Machine-learning estimates, not calculations

- tetragonal CoPt(101) on hexagonal Dy(0001): ML-predicted r²SCAN+rVV10 work of separation W_sep 3.92 J/m^2
- orthorhombic Na₂S₅(110) on orthorhombic LaYO₃(100): ML-predicted r²SCAN+rVV10 work of separation W_sep 0.75 J/m^2
- TiAl(101) on a Pd₂Si(112̄1) substrate: ML-predicted r²SCAN+rVV10 (remark: this method has passed no lab check, and failed one on pairs that react) work of separation W_sep 3.47 J/m^2
- hexagonal MoS₂(0001) on orthorhombic CoAsS(010): ML-predicted r²SCAN+rVV10 work of separation W_sep 0.32 J/m^2
- C15 YPt₂(110) on tetragonal Ga₂AsP(112) [zincblende (110)]: ML-predicted r²SCAN+rVV10 (remark: this method failed a lab check: work of separation) work of separation W_sep 1.84 J/m^2
- Fm-3m CoSi2(110) on I4/mmm Sr3Ti2O7(001): ML-predicted r²SCAN+rVV10 (remark: this method failed a lab check: work of separation) work of separation W_sep 0.84 J/m^2
- P-421c Pd4S(001) on P-3m1 La2O2S(0001): ML-predicted r²SCAN+rVV10 (remark: this method failed a lab check: work of separation) work of separation W_sep 1.42 J/m^2
- monoclinic Ba₂ZnO₃(001) on orthorhombic PdS₂(001): ML-predicted r²SCAN+rVV10 work of separation W_sep 0.6 J/m^2
- trigonal IrGe₄(101̄0) on rhombohedral Sb₂Te₃(0001): ML-predicted r²SCAN+rVV10 (remark: this method failed a lab check: work of separation) work of separation W_sep 0.73 J/m^2
- bcc Ta(100) on body-centered tetragonal In(110): ML-predicted r²SCAN+rVV10 work of separation W_sep 3.02 J/m^2
- Pnma CoB(210) on R-3m LiPb(10-11): ML-predicted r²SCAN+rVV10 work of separation W_sep 1.98 J/m^2
- C15 NdMg₂(100) on cubic BaSnO₃(110): ML-predicted r²SCAN+rVV10 (remark: this method failed a lab check: work of separation) work of separation W_sep 3.01 J/m^2
- K(110) on HfO2(210) (polar orthorhombic hafnia structure): ML-predicted r²SCAN+rVV10 (remark: this method failed a lab check: a work of adhesion's change between two substrates) work of separation W_sep 0.85 J/m^2
- cubic TiPtGe(110) on cubic InP(110): ML-predicted r²SCAN+rVV10 work of separation W_sep 2.49 J/m^2
- Im-3m Fe(110) on P213 CoSi(110): ML-predicted r²SCAN+rVV10 work of separation W_sep 3.96 J/m^2
- rhombohedral Bi(0001) on hexagonal NbSe₂(0001): ML-predicted r²SCAN+rVV10 work of separation W_sep 0.51 J/m^2
- hexagonal Ti₂AlC(0001) on hexagonal CdS(0001)A: ML-predicted r²SCAN+rVV10 (remark: this method failed a lab check: work of separation) work of separation W_sep 3.59 J/m^2
- Re(0001) on a TiSi(210) substrate: ML-predicted r²SCAN+rVV10 (remark: this method has passed no lab check, and failed one on pairs that react) work of separation W_sep 4.23 J/m^2
- Pm-3m Sc3InN(100) on Fm-3m Al(110): ML-predicted r²SCAN+rVV10 work of separation W_sep 2.07 J/m^2
- fcc Au(100) on tetragonal NbP(001): ML-predicted r²SCAN+rVV10 work of separation W_sep 3.59 J/m^2
- orthorhombic Cu₃Sn(001) on tetragonal MgSiAs₂(110): ML-predicted r²SCAN+rVV10 (remark: this method failed a lab check: work of separation) work of separation W_sep 1.15 J/m^2
- cubic Cu₃Au(110) on cubic Li₃Sb(110): ML-predicted r²SCAN+rVV10 (remark: this method failed a lab check: work of separation) work of separation W_sep 1.84 J/m^2
- cubic AlP(110) on cubic RbCl(110): ML-predicted r²SCAN+rVV10 work of separation W_sep 0.38 J/m^2
- Ca(111) on a B-terminated ScB₂(112̄1) substrate: ML-predicted r²SCAN+rVV10 (remark: this method has passed no lab check, and failed one on pairs that react) work of separation W_sep 2.64 J/m^2